# ML estimates for materials that may not exist

## monoclinic RuSn₄V₈Ti₂Y (P2₁, #4)
ML-DFT (r2SCAN) results
estimated band gap: 0.00 eV

## glassy As₄₄Sb₃₇Se₁₉
ML-r2SCAN+rVV10 results
remark: a learned potential made the glass
Young's modulus: 28.9 GPa